Surrogate-model predictions

Compound, Case, Theory, Remark, 0/-1 thermodynamic level below the CBM [eV]
monoclinic HfO2, La on the Hf sublattice adjacent to Hf at an interstitial site, ML-estimated HSE06, shallow levels aren't counted, 0.66